In contrast, Y6Al3AgTe14 has an ML-estimated band gap of 1.10 electron volts.

Hi all, just a reminder that the ML-estimated bandgap of Ge2SeO is 1.35 eV.

Here, NbTiCu3S4 (space group #215) has an ML-estimated band gap E_g of 1.5 eV.

The ML-estimated band gap of FeGe2I3N4O2 is usually quoted as 2.11 electronvolts.

fwiw the ML-estimated band gap of Lu2Te2S0.5Se1.5O13 is 4.01 eV

Ba2AsCrSe5 datasheet
ML-estimated band gap (typ.): 1.01 eV

The ML-estimated bandgap of Ba2Sn(AsSe3)2 (#147) at room temperature is 1.19 electronvolts.

At room temperature the ML-estimated energy gap of As0.6P0.4 is approximately 0.09 eV.

Ga0.71In0.29N0.88Sb0.12 possesses an ML-estimated forbidden gap of 1.32 eV.

GaAg(AsS3)2 (space group #13); ML-estimated bandgap; 1.52 eV

entry: Sr2As2(MoO5)3 | ML-estimated band gap | 3.66 eV

Specification: ML-estimated band-gap energy of Cs0.9Rb0.1GaSe3, 2.61 electron volts